crystal; symmetry; case; method; remark; result
Pm-3m Cu3Au(110) on Cmce BaB2Se6(001); -; -; ML-r2SCAN+rVV10 with HSE06 band edges; this method failed a lab check; n-type SBH 1.21 eV
LiTiMoO4; Cmcm; -; ML-r2SCAN+U and HSE06; -; static dielectric constant κ 12.0
a-Al2O3 covered by crystalline RhIr, with 7 O/nm² at the interface; -; -; ML-r2SCAN; a learned potential made the glass; work per unit area to separate the interface without relaxation 1.34 J m⁻²
triclinic Ca2Fe22O33; #1; (-331) surface; ML-r2SCAN+U; -; ionization potential (IP) 4.96 eV
CaTe3; Pmma; -; ML-r2SCAN+rVV10; -; heat of formation -0.87 eV per atom
hexagonal iron mononitride; #186; Fe_i, in the growth that favours it most; ML-r2SCAN with HSE06 band edges; further charges may be stable; formation energy for E_F in the middle of the band gap 2.91 eV
ThP (100)/BeSiN2 (010); -; -; ML-r2SCAN+rVV10 with HSE06 band edges; this method failed a lab check; n-type SBH 3.15 eV
monoclinic C6H8N2O2; #14; (100) surface; ML-PBEsol; -; ionization potential (IP) 4.98 eV
orthorhombic CrNiAu3; #63; -; ML-r2SCAN; -; plasma energy 3.82 eV
ZrOs2/ZnO (10-10) contact; -; -; ML-r2SCAN with HSE06 band edges; this method failed a lab check; n-type SBH -0.24 eV
hexagonal Ta3Ir2; #194; -; ML-r2SCAN+rVV10; -; predicted electronic band gap 0.00 eV
double perovskite NaPr2IrO6; -; at 300 K; ML-r2SCAN; -; isotope-pure lattice thermal conductivity (LTC) 3.3 W m-1 K-1